F-43m CuBr(110) on Fddd TiGe2(010) by ML-r²SCAN+rVV10 → shortest interatomic distance across the interface 2.3 angstrom
hexagonal InGaO₃(0001) on top of tetragonal ZrO₂(001) by ML-r²SCAN+rVV10 → shortest interatomic distance across the interface 1.9 angstrom
orthorhombic Bi₂O₂S(021) on top of tetragonal TaO₂(101), fit 2 by ML-r²SCAN+rVV10 → shortest interatomic distance across the interface 1.9 angstrom
cubic RuAl(110) on top of tetragonal HgCdTe₂(100) [zincblende (110)], fit 2 by ML-r²SCAN+rVV10 → shortest interatomic distance across the interface 2.6 angstrom